Calculated results with some random noise added

Q: What does approximate DFT-r2SCAN give for O hopping between interstitial positions in C54 TiSi2?
A: The Em along [1 0 0] is 0.35 eV.

Q: What does approximate DFT-r2SCAN give for Si migration by the vacancy mechanism in GaP (space group F-43m) (zinc-blende, on Ga's site, paired with a vacancy of Ga, charge -2)?
A: The 3D migration barrier is 2.81 eV.

Task: estimate the approximate DFT-r2SCAN result for Pd hopping between interstitial positions in 3C-SiC (neutral).
Answer: 3D migration barrier 2.25 eV

Q: What does approximate DFT-HSE06 give for H migration by the interstitial mechanism in GaSb (space group F-43m) (zinc-blende, charge +1)?
A: The 3D migration barrier is 0.7 eV.